# Output of a DFT surrogate (not first-principles results)

Calculations on the junction between Na0.5Ag0.5SbO3 and LaInO3, strained to NdScO3 (001) with an ML model of a dielectric-dependent hybrid+SOC (remark: this method failed a lab check) yield a conduction-band edge of LaInO3 above that of Na0.5Ag0.5SbO3 of 3.07 eV.
Calculations on rhombohedral Ba4HfS6 (space group R-3c) with ML-DFT-HSE06 yield a predicted energy band gap of 3.03 eV.
With ML-r2SCAN+U and HSE06, we obtain for ReSc2ZnO6 (space group R3) an ε_s of 18.9.
Calculations on amorphous hafnium calcium lanthanum niobium oxide (Hf0.35Ca0.33La0.2Nb0.12O1.63) with ML-r2SCAN+rVV10 (remark: a learned potential made the glass) yield a modulus of elasticity of 94 GPa.
With ML-r2SCAN+rVV10, we obtain for bilayer TaSe2Br2 (remark: this method failed a lab check) a separation energy per unit area of 0.231 J/m^2.
Calculations on the Cu(111)/Si3N4(10−10) (β-silicon nitride structure) interface with ML-r2SCAN+rVV10 with HSE06 band edges yield a Schottky barrier Φ_n of 3.70 eV.
With ML-DFT-r2SCAN, we obtain for triclinic BaCdV2O7 (space group P-1) (for T = 300 K) an isotopically pure κ_ph of 1.17 W/m·K.
With ML-r2SCAN with HSE06 band edges, we obtain for O on N's site in LiSi2N3 (space group Cmc21) (in the growth that favours it most) (remark: further charges may be stable) an energy of defect formation with the Fermi level at the gap centre of 0.76 eV.